At the ML-r2SCAN meta-GGA level, Rh₂InSi in P2₁/c shows a smallest eigenvalue of the unscreened plasma frequency tensor of 2.63 eV.

According to ML-r2SCAN with spin–orbit coupling, Ba₃LaRhO₆ in R3̄c has a spin-splitting coefficient αVB of 0.0000 eV Å.